Estimated by a model fitted to DFT

According to surrogate HSE06, the yttrium–nickel complex ($\mathrm{Y_{Hf}}$–$\mathrm{Ni_{Hf}}$) in monoclinic HfO$_2$ (P2$_1$/c) (remark: shallow levels aren't counted) has a transition level above valence band (+2/+1) of 0.08 eV.